Learned estimates of DFT results for known or invented materials

When Y3LaBaSi3O13 (P-1, triclinic) (at 300 K) is calculated with ML-r²SCAN, the phonon thermal conductivity of the isotopically pure crystal is 2.4 W/(m K). When MnS (R3m, rhombohedral) is calculated with ML-r2SCAN+rVV10, the lattice contribution to the thermal conductivity at room temperature (directional average, single isotope per element, r2SCAN + BTE) is 11 W/(m K). We ran ML-r²SCAN on PrKO2 (Pmmm, orthorhombic) (at 300 K) and found that its phonon thermal conductivity of the isotopically pure crystal is 6 W/(m K). When NaLiTi2Cr2O8 (P-1) (at 300 K) is calculated with ML-r2SCAN+U, the phonon thermal conductivity of the isotopically pure crystal is 7 W/(m K). When GaAs2 (Pca21) is calculated with ML-r²SCAN, the lattice contribution to the thermal conductivity at room temperature (directional average, single isotope per element, r2SCAN + BTE) is 12 W/(m K). We ran ML-r²SCAN on SrNa6Cl8 (Fm-3m, cubic) and found that its lattice contribution to the thermal conductivity at room temperature (directional average, single isotope per element, r2SCAN + BTE) is 1.3 W/(m K). When Re2Bi4Te3O18 (P42/mnm) (at 300 K) is calculated with ML-r2SCAN+U, the phonon thermal conductivity of the isotopically pure crystal is 1.5 W/(m K). When NbKF2Si6N12 (P-62m, hexagonal) (temperature: 300) is calculated with ML-r²SCAN, the lattice contribution to the thermal conductivity at room temperature (directional average, single isotope per element, r2SCAN + BTE) is 25 W/(m K).